# A fitted model's guesses for materials that may not exist (not simulated directly)

Calculations on Sc10C3Po4 (space group I4/mmm) with ML-r²SCAN yield a Poisson's ratio of 0.255. With ML-r²SCAN, we obtain for TlGeHF₆ (space group P1) a density-of-states mass md* for holes of 4.4 m0.